Machine-learned estimates follow: all values approximate what the named method would give, and none is a calculation or measurement. Some random noise has been added.

With the ML-HSE06 functional, the pair binding energy for silicon with Li at an interstitial site sitting right next to a substitutional Ti atom (remark: all defects neutral) works out to 0.8 eV.
If ML-r2SCAN is used for Ga on the Si sublattice sitting between the TiRu film and the Si(001) surface (remark: an idealized interface), the resulting interface segregation energy (referenced to the dopant inside the semiconductor, negative if the best interface site attracts it) is -0.67 eV.
As for SiGe containing Zn occupying one Si site and Nb occupying one Si site as nearest neighbours, the pair binding strength (energy by which the neutral pair lies below its separate neutral constituents) with ML-HSE06 comes out at 1.3 eV.
Next is the Pb/Si(111) interface with the Sn_Si substitutional defect (remark: an idealized interface), where ML-r2SCAN puts the interface segregation energy at about -0.6 eV.
Here the dopant segregation energy (best interface site relative to the semiconductor interior, negative if the interface is preferred) for a substitutional P atom at the interface between TaSn2 (relaxed from COD 1527604) and SiGe(001) (remark: an idealized interface) is given by ML-r2SCAN as -1.17 eV.
According to ML-r2SCAN, the segregation energy (negative when the best interface site is more stable than a site inside the semiconductor) for the In-on-Si substitution at the LaSn3/Si(110) interface (remark: an idealized interface) equals -1.5 eV.
The ML-r2SCAN data give the bulk-to-interface segregation energy for an extra C atom between lattice sites at the interface of amorphous Nb2O5 on Si(001) (remark: an idealized interface; a learned potential made the glass) as about -2.3 eV.
The predicted binding energy for Sb on the Si sublattice directly beside Ca on a host lattice site in Si (remark: all defects neutral), using ML-HSE06, is 1.83 eV.
Going by ML-HSE06, the pair binding energy (energy of the isolated neutral defects minus that of the neutral pair) for rock-salt MgO with Te occupying one O site sitting right next to a single Sc interstitial should be 1.09 eV.
When the In(101)/Al-ended aluminium diboride-type AlB2(0001) interface after the addition of 7.2e14 atoms/cm² of F (remark: not checked against measurements) is treated with ML-r2SCAN, the work of separation (relaxed, with the impurity staying on whichever surface gives the lower energy) is 0.4 J/m2.
Modelling Al substituting for Si at an interface site in the Zr5Pb3/Si(001) stack (remark: an idealized interface) with ML-r2SCAN, one finds that the segregation energy per dopant atom is about -1.0 eV.
For Sb(0001) on corundum-type Al2O3(0001) with a sheet density of 1.2e15 F atoms per cm² where the two meet (remark: not checked against measurements), the relaxed work of separation (cost per unit area of detaching the film, with the impurity on the more favourable face) at the ML-r2SCAN level of theory is 1.32 J/m².
As for an interface holding 12.8 atoms/nm² of O between Pd(001) and MoO2(100) (tugarinovite structure) (remark: not checked against measurements), the relaxed separation work (lower of the values for leaving the impurity on the film or on the substrate) with ML-r2SCAN comes out at about 2.05 J/m2.
What does ML-HSE06 give for the pairwise binding energy of a pair of adjacent defects in rutile TiO2 comprising the Co interstitial and Br on the O sublattice (remark: all defects neutral)? about -0.5 eV.
Entry for the Mo(110)/ζ-Fe2N-type W2C(111) interface after the addition of 8.2e14 atoms/cm² of Ti (remark: this method has passed no lab check, and failed one on pairs that react): ML-r2SCAN+rVV10 separation energy per unit area (after relaxation, impurity kept on the side that minimizes the energy) = 4.9 J/m2.
As for substitutional Bi at the ZrSi2 (C49)/SiGe(110) interface (remark: an idealized interface), the segregation energy (best interface site versus semiconductor bulk, negative values favour pile-up) with ML-r2SCAN comes out at -1.83 eV.
For the defect-pair binding energy of one N atom in an interstitial position with one B atom in an interstitial position as its nearest neighbour in TiO2 (I41/amd) (remark: all defects neutral), ML-HSE06 yields 3.3 eV.
Here the relaxed work of separation (impurity left on the energetically preferred surface) for the Ta(110)/spinel-type MgAl2O4(001) boundary decorated with an amount of N equivalent to 1/3 ML (remark: this method failed a lab check: a work of adhesion's change between two substrates) is given by ML-r2SCAN+rVV10 as 0.67 J/m².
